Surrogate-model predictions for possibly hypothetical materials (not first-principles results):

[ML-r2SCAN+rVV10] a-Si-B-Ti-Ge-O (cation ratio Si:B:Ti:Ge = 37:28:20:15) (remark: a learned potential made the glass): formation energy = -2.71 eV/atom
[ML-r2SCAN meta-GGA] amorphous Fe48W52 (remark: a learned potential made the glass): formation energy = 0.35 eV/atom
[ML-r2SCAN+rVV10] amorphous Hf62Mg38 oxide (remark: a learned potential made the glass): formation energy = -3.50 eV/atom
[ML-r2SCAN meta-GGA] amorphous Nb60Ta31Si9 (remark: a learned potential made the glass): formation energy = 0.03 eV/atom
[ML-r2SCAN meta-GGA] Nb-Ni-Mo metallic glass (33 at.% Ni and 4 at.% Mo, balance Nb) (remark: a learned potential made the glass): formation energy = 0.03 eV/atom
[ML-r2SCAN+rVV10] amorphous Zn61Se19Te15S5 (remark: a learned potential made the glass): formation energy = -0.49 eV/atom
[ML-r2SCAN+rVV10] a-Hf-La-Nb-Ti-O (cation ratio Hf:La:Nb:Ti = 39:29:24:8) (remark: a learned potential made the glass): formation energy = -3.53 eV/atom
[ML-r2SCAN meta-GGA] Al-Mo-Ni metallic glass (37 at.% Mo and 16 at.% Ni, balance Al) (remark: a learned potential made the glass): formation energy = -0.10 eV/atom
[ML-r2SCAN+rVV10] amorphous Si70Al30 oxynitride with 20% N (remark: a learned potential made the glass): formation energy = -2.57 eV/atom
[ML-r2SCAN+rVV10] a-Si27Lu12.1O38.4N22.5 (remark: a learned potential made the glass): formation energy = -2.44 eV/atom
[ML-r2SCAN+rVV10] a-P-Si-Ge-O (cation ratio P:Si:Ge = 65:19:16) (remark: a learned potential made the glass): formation energy = -2.30 eV/atom
[ML-r2SCAN+rVV10] a-Y-Zr-O (cation ratio Y:Zr = 63:37) (remark: a learned potential made the glass): formation energy = -3.77 eV/atom
[ML-r2SCAN+rVV10] a-In-Ba-O (cation ratio In:Ba = 60:40) (remark: a learned potential made the glass): formation energy = -2.20 eV/atom
[ML-r2SCAN+rVV10] a-Ge-Ti-Zn-Bi-O (cation ratio Ge:Ti:Zn:Bi = 72:20:5:3) (remark: a learned potential made the glass): formation energy = -2.01 eV/atom
[ML-r2SCAN+rVV10] a-S-Te-As-Se (13 at.% Te, 4 at.% As and 3 at.% Se, balance S) (remark: a learned potential made the glass): formation energy = 0.11 eV/atom
[ML-r2SCAN+rVV10] amorphous Si57Hf43 oxide (remark: a learned potential made the glass): formation energy = -3.24 eV/atom